Machine-learning estimates, not calculations

When a complex of B in place of one Si atom and Mg on the C site in 4H-SiC is calculated with estimated HSE06 (remark: shallow levels aren't counted), the E(-1/-2) − E_VBM is 2.3 eV.
We ran estimated HSE06 on Li at a Ga site paired with Sc substituting for Ga in β-Ga2O3 and found that its complex binding energy, Li_Ga(+1) + Sc_Ga(0) → Li_Ga–Sc_Ga(+1) is 0.16 eV.